Estimates, from a fitted model

Zr0.6Ti0.4C0.94 (ML-estimated elastic constant C11: 395 GPa)

K2CaF4 is associated with an ML-estimated C_11 of 90 GPa.

Table 1. Selected properties of Rb3Sn2Br7. ML-estimated C11: 26.0 GPa

Ho2Pb2O7 exhibits an ML-estimated C11 of 290 GPa.